Throughout this document, values are a machine-learned model's estimates of what the named functional would produce, not calculations or measurements. Some random noise has been added.

The estimated r2SCAN+rVV10 functional places the work of separation for the Na(110)-on-TiSi₂(001) (C54 structure) interface carrying F at 1.12 monolayer coverage (remark: this method has passed no lab check, and failed one on pairs that react) at about 0.63 J/m^2.
What does estimated r²SCAN give for the segregation energy (negative when the best interface site is more stable than a site inside the semiconductor) of Zn substituting for Ge at the Ge(111) face beneath a layer of Ru (remark: an idealized interface)? -1.0 eV.
Using estimated r²SCAN, we find that the segregation energy per dopant atom for the GdSi₂ (ThSi2 type)/Si(100) heterointerface hosting an extra Zn atom between lattice sites (remark: an idealized interface) is -2.02 eV.
In the estimated HSE06 description of the H-Sb pair (H_O–Sb_O) in anatase (TiO2), the binding energy of the complex (positive = bound) for neutral defects is -0.5 eV.
The estimated r²SCAN result for the impurity-modified work of separation of IrO₂(101) (rutile type) covered first with O at a coverage of 0.42 ML and then with Au(001) (remark: not checked against measurements) is 1.3 J/m^2.
For a system consisting of Co(0001) on ThO₂(111) (fluorite type) with O at an areal density of 5.3 nm^-2 between them (remark: this method failed a lab check: a work of adhesion's change between two substrates), the estimated r2SCAN+rVV10 relaxed work of separation is about 0.9 J/m^2.
For a Cr–Bi defect pair (Cr_Si–Bi_C) in 4H-SiC, we find the estimated HSE06 pairing energy for neutral pair from neutral constituents (positive means attraction) to be 3.31 eV.
This section concerns the Br(C)-Ag(i) associate in 4H-silicon carbide (P6_3mc), whose binding energy (positive if they attract) (between neutral defects) in estimated HSE06 is 0.9 eV.
System: a defect pair in WSe₂ monolayer with one W atom adsorbed on the sheet next to a single Ni adatom; functional: estimated HSE06; neutral complex binding energy: about 1.9 eV.
With exchange and correlation described by estimated r²SCAN, the interface segregation energy for interstitial W at the interface between Yb (fcc) and Si(100) (remark: an idealized interface) is -1.2 eV.
For the first-neighbour pair formed by Li substituting for Mo and the Co adatom in MoSe₂ monolayer, estimated HSE06 gives the pair binding strength (energy by which the neutral pair lies below its separate neutral constituents) as about 3.6 eV.
The entry for vanadium at an interstitial site located at the Ge(110)/IrGe (MnP type) boundary (remark: an idealized interface) records the estimated r²SCAN interface segregation energy (lowest-energy interface site minus semiconductor bulk site) as -3.1 eV.
System: the S_i defect at the interface of Y₂Au on Si(110) (remark: an idealized interface); functional: estimated r²SCAN; solute segregation energy (energy with the dopant at its preferred interface site less that with it in the semiconductor): -3.86 eV.
Within the estimated r²SCAN approximation, the segregation energy (best interface site versus semiconductor bulk, negative values favour pile-up) for a single Mo interstitial at the NbGe₂/SiGe(110) interface (remark: an idealized interface) takes the value -2.5 eV.
For the binding energy (cost of moving the two defects far apart, all species neutral) of Si on the S sublattice directly beside substitutional Cu on the W site in WS₂ monolayer, estimated HSE06 yields 2.11 eV.
Turning to the Co(0001)/Ta-terminated TaN(101̄1) (tungsten carbide structure) interface after the addition of a sheet density of 6.4e14 C atoms per cm² (remark: not checked against measurements), the estimated r²SCAN interfacial work of separation amounts to about 4.6 J/m^2.
For La on Ga's site next to interstitial Mn in zinc-blende GaSb (F-43m), estimated HSE06 gives the pairing energy for neutral pair from neutral constituents (positive if bound) as about 1.8 eV.
